Estimates for ideal, clean interfaces

At the ML-r2SCAN+rVV10 level, I4/mmm TaNi2(001) on P63/mmc Ho(0001) shows a work of interfacial separation of 3.95 J/m^2.
At the ML-r2SCAN+rVV10 level, cubic YZn(110) deposited on cubic Nb3Al2C(110) shows a work of interfacial separation of 3.23 J/m^2.
According to ML-r2SCAN+rVV10, body-centered tetragonal In(110) deposited on tetragonal NbPd3(112) has a work of interfacial separation of 2.57 J/m^2.
According to ML-r2SCAN+rVV10, MAX-phase Ti2GaN(0001) deposited on monoclinic CuAl(10-1) has a work of interfacial separation of 3.67 J/m^2.
At the ML-r2SCAN+rVV10 level, hexagonal ZrB2(10-11) deposited on cubic Ar(111) (remark: this method failed a lab check: work of separation) shows a work of interfacial separation of 0.25 J/m^2.
At the ML-r2SCAN+rVV10 level, cubic ScPt(110) deposited on orthorhombic RuB2(110) shows a work of interfacial separation of 3.8 J/m^2.
According to ML-r2SCAN+rVV10, tetragonal CoSn2(110) deposited on trigonal La2O2S(0001) (remark: this method failed a lab check: work of separation) has a work of interfacial separation of 0.64 J/m^2.
At the ML-r2SCAN+rVV10 level, orthorhombic TiSi(210) deposited on SiO2(001) [P41212] (remark: this method failed a lab check: work of separation) shows a work of interfacial separation of 1.95 J/m^2.
At the ML-r2SCAN+rVV10 level, CrB-type TaB(001) deposited on body-centered tetragonal In(101) shows a work of interfacial separation of 2.56 J/m^2.
At the ML-r2SCAN+rVV10 level, tetragonal BaHfN2(001) deposited on cubic NaBr(110) shows a work of interfacial separation of 0.41 J/m^2.
At the ML-r2SCAN+rVV10 level, CuAu(101) on top of CaF2(110) (remark: this method failed a lab check: a work of adhesion's change between two substrates) shows a work of separation (WoS) of 0.52 J/m^2.
At the ML-r2SCAN+rVV10 level, Cd(0001) on Zr-ended SrZrO3(101) (orthorhombic perovskite structure) (remark: this method failed a lab check: a work of adhesion's change between two substrates) shows a work of separation (WoS) of 0.64 J/m^2.